Surrogate-model predictions

## R-3m Sr₃P₂O₈(01-12) with a P6₃/mmc Mg(0001) overlayer
ML-predicted r2SCAN+rVV10 results
remark: this method failed a lab check: work of separation
work of separation (WoS): 0.75 J m-2

## R-3m GaGeTe(0001) with an Immm K₂PtS₂(011) overlayer
ML-predicted r2SCAN+rVV10 results
work of separation (WoS): 0.27 J m-2

## Cmcm La₃TaO₇(100) with a Pm-3m LaSn₃(100) overlayer
ML-predicted r2SCAN+rVV10 results
remark: this method failed a lab check: work of separation
work of separation (WoS): 1.08 J m-2

## Fm-3m LaSb(100) on Fm-3m Cu(111)
ML-predicted r2SCAN+rVV10 results
work of separation (WoS): 1.74 J m-2

## P6₃/mmc Na₃Sb(10-10) with a Pm-3m TmTl(111) overlayer
ML-predicted r2SCAN+rVV10 results
remark: this method failed a lab check: work of separation
work of separation (WoS): 0.99 J m-2

## HfC(001)/CuPd(110) interface
ML-predicted r2SCAN+rVV10 results
remark: this method has passed no lab check, and failed one on pairs that react
interfacial cleavage energy: 2.85 J m-2

## Pm-3m NdHg(110) with a Pnma Co₂Si(100) overlayer
ML-predicted r2SCAN+rVV10 results
work of separation (WoS): 3.37 J m-2

## Pm-3m CuAu3(100) on Pnma Ir3Si4(100)
ML-predicted r2SCAN+rVV10 results
work of separation (WoS): 2.95 J m-2

## Ibam Ba₂ZnSb₂(010) with a Pmmn CrSBr(001) overlayer
ML-predicted r2SCAN+rVV10 results
work of separation (WoS): 0.41 J m-2

## Imma Ca₃GeO(110) with a P-3m1 Sc₂C(0001) overlayer
ML-predicted r2SCAN+rVV10 results
remark: this method failed a lab check: work of separation
work of separation (WoS): 1.54 J m-2

## P63/mmc Tc(0001) on Cmcm SrSn(111)
ML-predicted r2SCAN+rVV10 results
work of separation (WoS): 2.16 J m-2

## Fm-3m Ca(111) with a Cmcm TiSi₂(001) overlayer
ML-predicted r2SCAN+rVV10 results
work of separation (WoS): 1.81 J m-2